Surrogate-model predictions

Cu2O, interstitial Ti in the +2 charge state, cuprite; ML-r2SCAN; migration energy: 0.67 eV
α-quartz silicon dioxide, Li in an interstitial position adjacent to vanadium in an interstitial position; ML-predicted HSE06 (remark: shallow levels aren't counted); trap level E_t − E_v (+2/+3): 2.6 eV
wurtzite ZnO, Ge_Zn-Sn_Zn pair; ML-HSE06; charge-conserving binding energy for Ge_Zn(+1) + Sn_Zn(+1) → Ge_Zn–Sn_Zn(+2): 0.19 eV
4H-SiC, complex of Ge on the C site and K on the C site; ML-predicted HSE06; binding energy of the -3 complex: -0.11 eV